Machine-learning estimates, not calculations

Crystal; Method; Remark; Ideal work of separation [J/m²]
IrGe(001) on a GeSe(100) substrate; ML-r2SCAN+rVV10; this method failed a lab check: work of separation; 1
Ta(110) on a Pd2Si(10-10) substrate; ML-r2SCAN+rVV10; -; 4.3
Ga(100) on a PtSn(10-11) substrate; ML-r2SCAN+rVV10; -; 2.5
InSe(0001) [P-6m2] on an YTaO4(010) substrate; ML-r2SCAN+rVV10; -; 0.3
Cu3Al(001) on a BaBr2(001) substrate; ML-r2SCAN+rVV10; this method failed a lab check: work of separation; 0.6
Ta2B(001) on a Ru(0001) substrate; ML-r2SCAN+rVV10; -; 5.5
FeCo(110) on a Li(111) substrate; ML-r2SCAN+rVV10; -; 2.3
HfB12(100) on an Ir2Si(001) substrate; ML-r2SCAN+rVV10; -; 4
Y(0001) coating on baddeleyite-structured ZrO2(−111); ML-r2SCAN+rVV10; this method failed a lab check: a work of adhesion's change between two substrates; 2
W2B(001) on a LaRh(010) substrate; ML-r2SCAN+rVV10; -; 3.4
NbGa3(101) on a ZnWO4(111) substrate; ML-r2SCAN+rVV10; this method failed a lab check: work of separation; 1.1
Zn(0001) coating on SrMoO4(112); ML-r2SCAN+rVV10; this method failed a lab check: a work of adhesion's change between two substrates; 0.4
Im-3m V(110) on Fm-3m Na2Te(111); ML-r2SCAN+rVV10; this method failed a lab check: work of separation; 0.7
P63/mmc PtSb(10-11) on Fm-3m NaCl(110); ML-r2SCAN+rVV10; this method failed a lab check: work of separation; 0.5
TiAl3(101) on a ScAuSn(110) substrate; ML-r2SCAN+rVV10; this method failed a lab check: work of separation; 2.7
PdAs2(110) on a Mg3P2(110) substrate; ML-r2SCAN+rVV10; this method failed a lab check: work of separation; 1.4